{"compound": "Ga₁₀Ni₃Rh₂W₅", "space_group": "I4/mmm, tetragonal", "method": "ML-r2SCAN meta-GGA", "shear-wave speed c_s [km s⁻¹]": 2.70}
{"compound": "LaV₂Au₂B₂N₃", "space_group": "I4/mmm, tetragonal", "method": "ML-r2SCAN meta-GGA", "shear-wave speed c_s [km s⁻¹]": 2.91}